# Output of a DFT surrogate for possibly hypothetical materials (not first-principles results)

[ML-r2SCAN with hybrid band edges] a-Ti0.6Ba0.4O2.1/4H-SiC insulator-semiconductor interface (remark: a learned potential made the glass; this method failed a lab check): conduction band discontinuity ΔE_c (positive if higher in Ti0.6Ba0.4O2.1) = 0.13 eV
[ML-r2SCAN+rVV10 with HSE06 band edges] AgCuSb2Se4 (space group P21/m, #11), V_Se defect, at the chemical potential limit most favorable to the defect (remark: further charges may be stable): defect formation energy E^f for a mid-gap Fermi level = 1.40 eV
[ML-r2SCAN with HSE06 band edges] V2Ga5/GaN (10-10) Schottky contact (remark: this method failed a lab check): n-type barrier height = 0.87 eV
[ML-r2SCAN] Ag6AuGe (space group Amm2), (213) surface: workfunction = 4.48 eV
[ML-r2SCAN+rVV10 with HSE06 band edges] Ag (001) coating on pseudobrookite-type Ta3N5 (110): n-type barrier height = 0.29 eV
[ML-r2SCAN] La2Pa2Mn2Pt2O15 (space group P4mm), neutral O vacancy, O-rich: formation energy = 2.10 eV
[ML-LDA] Hf4NbN4 (space group I4/m): K_0 = 271 GPa
[ML-r2SCAN] ordered Mg0.75Cd0.25O (space group Cm, #8): estimated bandgap = 2.34 eV
[ML-HSE06+SOC] In0.1875Ga0.8125As0.625Sb0.375/Hg0.125Zn0.5Mg0.375Se heterojunction, coherently strained to (001)-oriented GaSb (remark: this method failed a lab check): conduction band discontinuity ΔE_c (positive if higher in Hg0.125Zn0.5Mg0.375Se) = 0.38 eV
[ML-r2SCAN+rVV10 with HSE06 band edges] CaSeSnTe (space group P-1, #2), Te_i defect (remark: further charges may be stable): trap level E_t − E_v (0/+) = 0.06 eV
[ML-r2SCANh] LiZnInSe3 (space group Cm): estimated bandgap = 2.33 eV
[ML-r2SCAN] Ba6La5Zr4Ge10N10 (space group P21/m): ρ(300 K) = 77 μΩ·cm
[ML-r2SCAN] O7TiY2 (space group Cmc21, #36): enthalpy of formation = -2.85 eV/atom
[ML-r2SCAN with hybrid band edges] a-Zr2Tb2O7/Si insulator-semiconductor interface (remark: a learned potential made the glass; this method failed a lab check; 4f levels left out): conduction band discontinuity ΔE_c (positive if higher in Zr2Tb2O7) = 1.48 eV
[ML-r2SCAN] TiNb4Mo3 (space group P4/nmm), (106) surface: DFT-r2SCAN NH3 adsorption energy = -1.12 eV
[ML-r2SCAN+rVV10] K2S2Se (space group Cmc21, #36), T/K = 300: lattice thermal conductivity without isotope scattering = 1.15 W m⁻¹ K⁻¹